Output of a DFT surrogate for known or invented materials:

ML-DFT-r2SCAN predicts that the (001) surface of CaAgSb (P4/nmm) has a ΔE_Cl* (r2SCAN) of -1.6 eV.
ML-DFT-r2SCAN gives MgCdSeS (R3m) an effective mass of electrons of 0.19 m₀.
ML-HSE06+D3 predicts that GePdSe4 (P2/c) has a formation energy of -0.2 eV atom⁻¹.
ML-r2SCAN+rVV10 with HSE06 band edges predicts that Ru (0001) deposited on LaScO3 (010) (orthorhombic perovskite type) has an n-type barrier height of 3.0 eV.
an ML model of a dielectric-dependent hybrid + spin-orbit coupling predicts that the interface of Sr0.5Ca0.5SnO3 with PbTiO3, (001) orientation, at the in-plane lattice constant of LaScO3 (remark: this method failed a lab check) has a hole barrier from the first layer into the second layer of -1.8 eV.
ML-DFT-r2SCAN predicts that Lu3Si5 on AlGaN2(0001) has an interface energy of 0.1 J m-2.
ML-DFT-HSE06 gives CK2O7PSc (P21/m) an estimated band-gap energy of 6.5 eV.
ML-HSE06 + spin-orbit coupling predicts that the interface of InAlP (In content 68.75%) with GaAsP (P content 43.75%), (001) orientation, at the in-plane lattice constant of AlAs0.6875P0.3125 (remark: this method failed a lab check) has an electron barrier from the first layer into the second layer of 0.1 eV.
ML-r2SCAN+rVV10 predicts that chalcopyrite CuAlTe2 (110) on top of rhombohedral CuAlO2 (01-12) (remark: this method failed a lab check) has a work of separation of 0.6 J m-2.
ML-r2SCAN+rVV10 with HSE06 band edges gives TiN (001) deposited on YAlO3 (010) (orthorhombic perovskite type) an n-type barrier height of 3.1 eV.
ML-DFT-r2SCAN gives C2SeSnV4 (P-6m2) a formation energy of -0.5 eV atom⁻¹.
ML-r2SCAN with HSE06 band edges predicts that LaSn3 on AlN(0001) (remark: this method failed a lab check) has an n-type barrier height of 2.3 eV.